Machine-learning estimates, not calculations

formula & functional & remark & interface separation energy [J m-2] \\
\hline
Cu(111) [Fm$\bar{3}$m]/ZnTe(110) [F$\bar{4}$3m] & ML-r2SCAN+rVV10 & this method failed a lab check: work of separation & 1.15 \\
SrMoO$_{4}$(001) [I4$_{1}$/a]/ZnS(100) [F$\bar{4}$3m] & ML-r2SCAN+rVV10 & - & 0.85 \\